Estimated by a model fitted to DFT

Pbca HfO2(001) on P4/mmm K2PtCl4(001) | ML-predicted r2SCAN+rVV10 | work of interfacial separation 0.3 J m⁻²